A fitted model's guesses for materials that may not exist (not simulated directly)

| Crystal | Method | Remark | Work of interfacial separation [J m-2] |
|---|---|---|---|
| ZrSiO$_4$(100) on top of ferroelectric orthorhombic ZrO$_2$(100) | ML-r2SCAN+rVV10 | this method failed a lab check | 2.36 |
| Cmc21 Rb2Se3(110) on C2/m CoGe(100) | ML-r2SCAN+rVV10 | this method failed a lab check | 0.97 |
| W$_2$C(101) on top of Mg$_2$SiO$_4$(100) | ML-r2SCAN+rVV10 | this method failed a lab check | 1.78 |
| SiS$_2$(100) on top of Li$_2$CN$_2$(100) | ML-r2SCAN+rVV10 | this method failed a lab check | 0.18 |
| Si(110) on top of BaAl$_2$O$_4$(0001) | ML-r2SCAN+rVV10 | this method failed a lab check | 1.67 |
| NaO(10$\bar{1}$0) on top of NaMgAs(001) | ML-r2SCAN+rVV10 | this method failed a lab check | 0.91 |
| TiAl$_3$(001) on top of CsPbCl$_3$(100) | ML-r2SCAN+rVV10 | this method failed a lab check | 1.10 |
| CaIn$_2$P$_2$(10$\bar{1}$0) on top of SnTe(110) | ML-r2SCAN+rVV10 | this method failed a lab check | 0.55 |
| TbZn(111) on top of As$_2$S$_3$(010) | ML-r2SCAN+rVV10 | this method failed a lab check | 3.48 |
| Fm-3m ScSb(100) on Fm-3m LaP(100) | ML-r2SCAN+rVV10 | this method failed a lab check | 0.95 |
| Li(100) on top of Ti$_6$O(0001) | ML-r2SCAN+rVV10 | this method failed a lab check | 1.97 |
| Fm-3m Ir(100) on C2/c Cu6Sn5(001) | ML-r2SCAN+rVV10 | this method failed a lab check | 4.05 |
| Ta(100) on top of SnO$_2$(100) | ML-r2SCAN+rVV10 | this method failed a lab check | 4.45 |
| P63/mmc WS2(0001) on P4mm PbTiO3(100) | ML-r2SCAN+rVV10 | this method failed a lab check | 0.46 |
| Si(100) on top of MnS(100) | ML-r2SCAN+rVV10 | this method failed a lab check | 1.07 |
| BiFeO$_3$(11$\bar{2}$0) on top of hexagonal MoS$_2$(0001), fit 2 | ML-r2SCAN+rVV10 | this method failed a lab check | 0.34 |
| PdCu$_3$(111) on top of MgO$_2$H$_2$(0001) | ML-r2SCAN+rVV10 | this method failed a lab check | 0.44 |
| AlF$_3$(11$\bar{2}$0) on top of SrHBr(001) | ML-r2SCAN+rVV10 | this method failed a lab check | 0.31 |
| LiI(100) on top of RuAl(100) | ML-r2SCAN+rVV10 | this method failed a lab check | 1.62 |
| cubic ZnS(110) on top of rhombohedral Al$_2$O$_3$(0001) | ML-r2SCAN+rVV10 | this method failed a lab check | 0.77 |
| MgCu$_2$(111) on top of ZnGeN$_2$(010) | ML-r2SCAN+rVV10 | this method failed a lab check | 2.43 |
| PdCu$_3$(100) on top of V$_2$O$_5$(001), fit 2 | ML-r2SCAN+rVV10 | this method failed a lab check | 1.31 |
| Au(110) on top of Pt$_2$Si$_3$(10$\bar{1}$0) | ML-r2SCAN+rVV10 | this method failed a lab check | 2.41 |
| ScS(100) on top of PtSi(101) | ML-r2SCAN+rVV10 | this method failed a lab check | 1.76 |